Estimates for ideal, clean interfaces

ML-estimated r²SCAN+rVV10 run on I4/mmm Y2BiO2(001) on P4/mmm FePt(001) finished: work of interfacial separation = 3.23 J/m^2
ML-estimated r²SCAN+rVV10 run on monoclinic MnPS3(001)/tetragonal InGaAs2(100) [zincblende (110)] interface finished: work of interfacial separation = 0.27 J/m^2
ML-estimated r²SCAN+rVV10 run on trigonal Ac2O3(0001)/hexagonal MoTe2(0001) interface finished: work of interfacial separation = 0.61 J/m^2
ML-estimated r²SCAN+rVV10 run on face-centered cubic Ag(111)/Cu3Au-type NbIr3(110) interface finished: work of interfacial separation = 3.12 J/m^2
ML-estimated r²SCAN+rVV10 run on cubic YB12(111)/body-centered cubic K(110) interface finished: work of interfacial separation = 1.41 J/m^2
ML-estimated r²SCAN+rVV10 run on α-Ta(110)/B2 PrCd(110) interface finished: work of interfacial separation = 2.82 J/m^2
ML-estimated r²SCAN+rVV10 run on I-42d CuInSe2(110) on R-3m RbSmS2(0001) finished: work of interfacial separation = 0.23 J/m^2
ML-estimated r²SCAN+rVV10 run on LiF(110) (rock salt type) covered by Zn(0001) (remark: this method failed a lab check: a work of adhesion's change between two substrates) finished: work of separation (WoS) = 0.45 J/m^2
ML-estimated r²SCAN+rVV10 run on Mo-ended Mo2B(001) (CuAl2 type) covered by V(110) (remark: this method has passed no lab check, and failed one on pairs that react) finished: work of separation (WoS) = 5.65 J/m^2
ML-estimated r²SCAN+rVV10 run on hexagonal NbN(10-10)/monoclinic Nb6C5(11-1) interface finished: work of interfacial separation = 2.59 J/m^2
ML-estimated r²SCAN+rVV10 run on Chevrel-phase Mo3Te4(01-12)/sillenite-type Bi12GeO20(110) interface (remark: this method failed a lab check: work of separation) finished: work of interfacial separation = 0.27 J/m^2
ML-estimated r²SCAN+rVV10 run on trigonal Ti2O(10-10)/hexagonal MoSe2(0001) interface (remark: this method failed a lab check: work of separation) finished: work of interfacial separation = 1.95 J/m^2